A fitted model's guesses for possibly hypothetical materials (not simulated directly).

[ML-HSE06, on the structure from r²SCAN] monoclinic BaTiSiO5 in C2/c: ε∞ = 3.97